# Learned estimates of DFT results for materials that may not exist (not calculations)

1. Ga₂PdSr [Cmcm, no. 63], Ga–Pd antisite pair, charge: 0: ML-r2SCAN meta-GGA energy required to interchange two atoms on nearby lattice sites 0.76 eV
2. NiZn₃BeO₅ [Cm, no. 8], neutral v_O center, O-rich conditions: ML-r2SCAN+U formation energy E_f 4.09 eV
3. largely disordered PtY on top of Al₂O₃, interfacial oxygen 7 nm⁻²: ML-r2SCAN meta-GGA (remark: a learned potential made the glass) rigid work of separation 3.19 J/m2
4. amorphous Al₈₅W₆C₉ (at.%, 2.336 g/cm3): ML-r2SCAN meta-GGA (remark: a learned potential made the glass) static relative permittivity εr 17.1
5. Sc3In on InP(110): ML-r2SCAN meta-GGA interfacial energy -1.88 J/m2
6. Ce3HfO8 [C2/c], (100) surface: ML-r2SCAN meta-GGA valence band maximum below the vacuum level 6.44 eV
7. Zn₂Ti₆N [Cm, no. 8], (010) surface plane: ML-r2SCAN meta-GGA E_surf 2.09 J/m2
8. Cu(001) on SrO(110) (rock salt structure): ML-r2SCAN+rVV10 (remark: this method failed a lab check) ideal work of separation (W_sep) 1.37 J/m2
9. Mo₈WV₃ [Immm, no. 71], (001) surface plane: an ML model of the study of adsorption in HSE06 (starting from r2SCAN's structures) ΔE_H* (HSE06) -0.97 eV
10. AlAg₅S₄ [P2₁2₁2₁, no. 19]: ML-r2SCAN+rVV10 hole mass 1.45 m0
11. amorphous C87La7B6 oxynitride with 22% N: ML-r2SCAN with HSE06's shift (remark: a learned potential made the glass; this method failed a lab check) estimated optical gap E_opt from Tauc extrapolation 4.13 eV
12. BaRbF₆ [Pm3̄, no. 200], (110) surface plane, from the bulk band edges: ML-HSE06 hybrid DFT valence band maximum below the vacuum level 9.24 eV
13. ReRb₃O₄ [I4̄2m, no. 121]: ML-r2SCAN meta-GGA hole mass 8.6 m0
14. Sr₂BiLu [R3̄m, no. 166]: ML-r2SCAN+rVV10 bulk modulus B0 25.0 GPa
15. Al₃FeCa₂As₄ [P4̄m2, no. 115]: ML-r2SCAN meta-GGA estimated E_gap 0.00 eV
16. TaIrSr₄O₈ [Cmmm, no. 65], (010) surface plane, from the bulk band edges: ML-r2SCAN meta-GGA valence band maximum below the vacuum level 2.36 eV
17. Ag₃CrAl₁₄Sr₂ [P6̄2m, no. 189]: ML-r2SCAN meta-GGA formation energy -0.13 eV per atom
18. trigonal Li₂CeP₂(0001)/tetragonal ZnGa₂S₄(100), coincidence cell 2: ML-r2SCAN+rVV10 with HSE06 band edges ΔEv (Li₂CeP₂ relative to ZnGa₂S₄) 2.93 eV
19. AgZn3AlTe5 [P1], Mg on Al's site: an ML model of the study of a defect (r2SCAN, against HSE06's band edges, with one trapped carrier's self-interaction removed) (remark: further charges may be stable) E_form (mid-gap Fermi level, growth conditions favoring the defect) -0.08 eV
20. AuCu₃Zn₃AlSc₂ [I4mm, no. 107]: ML-r2SCAN meta-GGA shear modulus 41.4 GPa
21. SnRh₃Ca [Imma, no. 74]: ML-r2SCAN meta-GGA unscreened plasma frequency 3.08 eV
22. NbSe₂–ML WSe₂ interface: ML-r2SCAN+rVV10 with HSE06 band edges (remark: this method failed a lab check) n-type Schottky barrier 1.85 eV
23. amorphous SiO₂/HfO₂ with a mixed-oxide dipole layer (50% V, 50% Y): ML-r2SCAN meta-GGA (remark: a learned potential made the glass; this method failed a lab check; the HfO2 is largely crystalline) threshold voltage shift ΔVth -0.237 V
24. Ga₅Rh₆Zr [Cmmm, no. 65]: ML-r2SCAN meta-GGA unscreened plasma frequency 3.88 eV